Rough figures, taken from calculations and perturbed at random.

Going by approximate HSE06, the pairing energy for neutral defects (positive if bound) for a H–vacancy defect pair (Hᵢ–V_Zr) in zircon-type ZrSiO₄ (remark: the host may rearrange around v_Zr–H_i(0); the host may rearrange around v_Zr(0)) should be about 6.76 eV.
We report the approximate r²SCAN+rVV10 with HSE06 band edges φ_Bn for fcc Pd (100) on a cubic SrO (100) substrate (remark: this method failed a lab check: a barrier's change between two metals on one substrate) as about 2.47 eV.
In the approximate r²SCAN description of diffusion of the Mn_Nb-V_Nb complex in Nb, the E_mig for 3D diffusion is 0.85 eV.
Approximate HSE06 | O as an interstitial at the interface of Ge on Si(110) (1.59×10¹⁴ per cm²) | band offset shift (Ge − Si) | about 0.0 eV
The approximate PBE0 (3-/-) transition level above the valence band for a Sr–La defect pair (Sr_Zr–La_Zr) in monoclinic ZrO₂ (remark: the host may rearrange around La_Zr–Sr_Zr(-1)) is about 2.06 eV.
Note on Pdᵢ migration in GaN (+2 charge state, unpaired electrons: 2) (remark: If the spin changes on the way, to 0 unpaired electrons, the barrier in r2SCAN could be as low as 0.41 eV; If the spin changes on the way, to 0 unpaired electrons, the barrier in HSE06 could be as low as 0.44 eV): 2D migration barrier in the (0 0 1) plane with approximate r²SCAN is about 0.89 eV.
We consider tetragonal PbTiO₃ (210) on cubic ZnGa₂O₄ (100), for which the approximate r²SCAN+rVV10 with HSE06 band edges conduction band offset E_c(film) − E_c(substrate) is 0.7 eV.
At the approximate HSE06 level, the pairing energy for (S_C-V_Si)⁰ from S_C²⁺ + V_Si²⁻ (positive if bound) for a vacancy–S defect pair (V_Si–S_C) in 4H-SiC (remark: S_C–v_Si can rearrange into a lower defect; v_Si can rearrange into a lower defect) is 4.73 eV.
Going by approximate PBE0, the (3-/2-) triple acceptor level above the valence band for C on O's site next to Ti on Hf's site in HfO2 (Pca21) should be about 5.46 eV.
We report the approximate r²SCAN segregation energy from bulk Si for interstitial H at the Si₀.₅Ge₀.₅/Si(111) interface (impurity sheet density 0.65×10¹⁴ cm⁻²) (remark: the alloy is an ordered stand-in) as about -0.02 eV.
The approximate r²SCAN number for the E(d = 4.16 Å) − E(nearest pair) for q = -4 (lowest found) of a Sr–C defect pair (Sr_Hf–C_O) in polar orthorhombic HfO₂ (Pca2₁) is about -1.2 eV.
Approximate HSE06 | a Sc–Ga defect pair (Sc_Al–Ga_Al) in AlN (remark: at or just beyond a band edge in HSE06) | (-/0) acceptor level below the conduction band | about -0.2 eV
Method: approximate HSE06; property: pairing energy for E_F at the CBM (positive if bound); structure: a S–Na defect pair (S_O–Na_Zn) in ZnO (remark: a level of Na_Zn may be missing); value: about 0.3 eV.
